Estimates, from a fitted model

# ML-estimated band gap [electron-volts]; ML-estimated rigidity modulus [GPa]; ML-estimated dielectric constant ε_∞
Na2CdCr2O8 | 2.30, 21.8, 3.79
Gd0.75In4.25AgS8 [Fd-3m, No. 227] | 1.81, 23.1, 6.7
Li1.97Rb0.03S | 4.32, 30.8, 3.65
La2CsBr7 [Pnma, No. 62] | 5.37, 9.5, 3.49
CuGa0.41In0.59S2 | 1.82, 29.9, 6.7
CaMnSeO | 2.62, 26.8, 4.78
Sr2GdNbO6 | 3.98, 67, 4.39
CaHgTeO | 1.71, 17.0, 7.8
Li2S5 [P2_12_12_1, No. 19] | 2.42, 10.9, 4.71
Cd0.95Zn0.05Se | 1.76, 16.1, 6.1
CsCe0.98Sm0.02CdS3 | 2.64, 15.0, 4.21
Tl2Pt2O7 [Fd-3m] | 1.29, 67, 7.9
Sr2ZnMn2(TeO)2 | 1.67, 30.6, 6.8
Ca6Cu4BiO8F7 | 2.26, 47.9, 3.81
P0.98N0.02 | 0.78, 19.8, 9.4
Zn2Te3P [Cmc2_1, No. 36] | 1.16, 19.3, 9.9
AgAl0.6Ga0.4Te2 [I-42d] | 1.75, 17.4, 7.8
Li0.2Ag1.8ZnGeS4 | 2.49, 20.1, 5.7
NaAl(BrO3)4 | 5.23, 16.3, 3.16
Rb2Te0.7Se0.3 | 2.63, 6.0, 3.28
Ru0.58Ti1.42O4 | 1.19, 95, 7.8
PdBr2O6 | 1.83, 12.3, 4.12
In1.3Cu0.9Se2.1 | 1.05, 20.4, 7.9
Ta2CuO6 | 2.59, 79, 5.1
In0.09Tm1.91O3 | 5.36, 69, 3.51
Ba3Al2Ga2N6 | 2.65, 52, 5.4
Tl6MnS4 | 1.23, 9.9, 9.1
K4Sc4As19 | 0.85, 17.4, 10.7
Ba2P0.69Bi1.31Se5 | 1.24, 17.2, 8.3
MnGeO2 | 2.55, 35.5, 5.2
Bi2Te2O9 | 2.84, 58, 4.90
CsAgHfS3 | 2.01, 20.1, 5.9